Machine-learning estimates for possibly hypothetical materials (not calculations)

With ML-r²SCAN, we obtain for SrPd2 (Imma) a bulk modulus of 86 GPa.

With ML-r²SCAN, we obtain for CuLaSe2 (Aea2) an electronic permittivity of 9.4.

Calculations on Fm-3m HoS(100) on P21/c Ca3WO6(10-1) with ML-r2SCAN+rVV10 with HSE06 band edges (remark: this method failed a lab check; 4f levels left out) yield an electron barrier of 0.29 eV.

With ML-r2SCAN+rVV10 with HSE06 band edges, we obtain for rhombohedral Te4O9(0001) contacted by orthorhombic Pt3Ge2(100) (remark: this method failed a lab check) an electron barrier of 0.72 eV.

Calculations on the Tl2S (11-20) surface (P-3m1) with ML-r²SCAN yield a surface energy of 0.15 J/m2.

With ML-r2SCAN+rVV10, we obtain for amorphous Ti55Sb25Zr20 oxide (remark: a learned potential made the glass) a formation energy of -2.93 eV/atom.

Calculations on ZnSrBaP2 (Cmc2_1) with ML-r2SCAN+rVV10 yield a bulk modulus of 47.2 GPa.

Calculations on bilayer Mg(OH)2(H2O) with ML-r2SCAN+rVV10 (remark: this method failed a lab check) yield a work of separation of 0.611 J/m².

Calculations on glassy Ge31Sb37Te11S21 with ML-r2SCAN+rVV10 (remark: a learned potential made the glass) yield a formation energy of 0.02 eV/atom.

With ML-r²SCAN, we obtain for Sc12Si2GeSe9 (Pnnm) a shear modulus of 53 GPa.

Calculations on amorphous Ti61Mo23Si6W10 with ML-r²SCAN (remark: a learned potential made the glass; the modulus is about 15% above a fully relaxed glass's) yield a Young's modulus of 116 GPa.

Calculations on the CaInO4B (110) surface (Pnma) with ML-r2SCAN+rVV10 yield a surface energy of 1.05 J/m2.

Calculations on Zn3Te2PbS2 (P-1) (at 300 K) with ML-r2SCAN+rVV10 yield an isotopically pure lattice thermal conductivity of 1.15 W/(m K).

Calculations on glassy 39.7Ta2O5·47.3SiO2·13Y2O3 with ML-r²SCAN (remark: a learned potential made the glass) yield a predicted gap with tail states of 3.87 eV.

With ML-r2SCAN+rVV10 with HSE06 band edges, we obtain for the monoclinic As2S3(010)/tetragonal ZrO2(101) heterojunction a valence offset (film less substrate) of 1.77 eV.

With ML-r2SCAN+rVV10, quasi-harmonic to first order, we obtain for GaZr2N (Immm) a mean linear thermal expansion at 300 K by r2SCAN of 7.5 10⁻⁶/K.

With ML-r²SCAN, we obtain for C26H26O8 (P-1) a hole mass of 8.0 m_e.

With ML-r2SCAN+U, we obtain for Ba7Mn(BO3)6 (R-3) a predicted band gap of 1.90 eV.

Calculations on interstitial As in KNaLiAs (R3m) (in the growth that favours it most) with ML-r2SCAN with HSE06 band edges (remark: further charges may be stable) yield a formation energy with Fermi level in mid gap of 1.44 eV.

With ML-r²SCAN, we obtain for glassy 58In2O3·31.9ZnO·10.1Al2O3 (remark: a learned potential made the glass) a static dielectric constant of 14.8.

Calculations on the Bi2Li6O7 (212) surface (P-1) (from the bulk band edges) with ML-r²SCAN yield an ionization energy of 4.95 eV.

With ML-r²SCAN, we obtain for GaCd2AlSe2N2 (Pca2_1) a mean lattice thermal conductivity with one isotope of each element at 300 K by the Boltzmann equation in r2SCAN of 8.3 W/(m K).

With ML-r²SCAN, we obtain for RhTbGe (Pnma) a bulk modulus of 128 GPa.

Calculations on Ir2Si on AlP(110) with ML-r²SCAN yield an interface energy of 0.66 J/m².